Surrogate-model predictions for real and hypothetical materials (not simulated directly):

Formula & Space group & Case & Functional & Remark & Result \\
\hline
Pr$_{4}$N$_{2}$Se$_{3}$ & C2/c & - & ML-r2SCAN meta-GGA & - & bulk modulus 66 GPa \\
Sr$_{5}$GeRh$_{4}$Se$_{4}$S$_{8}$ & Cmcm & - & ML-r2SCAN+rVV10 & - & hole mass 2.24 m_e \\
amorphous Si45Hf43P12 oxide & - & - & ML-r2SCAN with HSE06's shift & a learned potential made the glass; this method failed a lab check & estimated Tauc gap 6.15 eV \\
AlAgSi$_{2}$ & P2$_{1}$/m & v$_{\mathrm{Si}}^{0}$, Si-rich & ML-r2SCAN meta-GGA & - & formation energy 1.23 eV \\
Si$_{0.59}$Al$_{0.36}$Nb$_{0.05}$O$_{1.23}$N$_{0.41}$ glass & - & - & ML-r2SCAN meta-GGA & a learned potential made the glass & static dielectric constant 7.04 \\
LaPbO & P4/nmm & (001) surface & ML-r2SCAN+rVV10 & - & surface energy 0.95 J/m2 \\
junction between In$_{x}$Ga$_{1-x}$As (x = 0.4375) and Al$_{x}$Ga$_{1-x}$As (x = 0.3125) on a (001) GaAs substrate & - & - & ML-HSE06 with spin–orbit coupling & this method failed a lab check & hole barrier from the first layer into the second 0.34 eV \\
Ag4Ti3O8 & R-3m & - & ML-r2SCAN+U & - & electronic permittivity 6.50 \\
As$_{3}$RuW$_{2}$ & Pnma & (101) face & ML-r2SCAN meta-GGA & - & surface energy 1.16 J/m2 \\
ML WS$_{2}$ contacted by TiN(100) & - & - & ML-r2SCAN+rVV10 & - & unrelaxed work of separation 0.66 J/m² \\
Cr$_{2}$TiSe$_{4}$ & C2/m & (30-1) face & ML-r2SCAN meta-GGA & - & surface energy 0.52 J/m2 \\
junction between La$_{0.5}$Y$_{0.5}$Al$_{0.25}$Sc$_{0.75}$O$_{3}$ and PbZr$_{x}$Sn$_{1-x}$O$_{3}$ (x = 0.75) on a (001) BaSn$_{0.5}$Ti$_{0.5}$O$_{3}$ substrate & - & - & an ML model of a dielectric-dependent hybrid with spin–orbit coupling & this method failed a lab check & electron barrier from the first layer into the second -2.22 eV \\